Surrogate-model predictions

Iron migration by the vacancy mechanism in SiC (P63mc) (4H, on Si's site, paired with a vacancy of Si, charge +1) was studied in surrogate r2SCAN, where its migration barrier equals 5.07 eV.